Estimates from a network trained on simulations for materials that may not exist (not simulated directly).

According to ML-r²SCAN+rVV10, the cerium (111)/sodium tantalate (120) interface (remark: this method failed a lab check) has a work of separation W_sep of 1.61 J/m^2.
According to ML-r²SCAN+rVV10, KZnAlAs2 (P3m1) has a hole effective mass mh* of 0.49 m0.
At the ML-r2SCAN level, MgTi2Mn2Cd3Co2 (Imma) shows a plasma energy ħω_p of 2.68 eV.
According to an ML model of a dielectric-dependent hybrid with spin–orbit coupling, the junction between La0.5Y0.5Al0.5In0.5O3 and Ca0.5Pb0.5Hf0.25Ge0.75O3, (001) orientation, at the in-plane lattice constant of Ba0.5Sr0.5TiO3 (remark: this method failed a lab check) has a CBM of Ca0.5Pb0.5Hf0.25Ge0.75O3 relative to La0.5Y0.5Al0.5In0.5O3 of -1.76 eV.